Calculated results with some random noise added

At the approximate HSE06 level, the C_O substitutional defect as a nearest neighbour of the La_Al substitutional defect in alpha-Al2O3 [R-3c] shows a binding energy, neutral complex from neutral partners of 0.92 eV.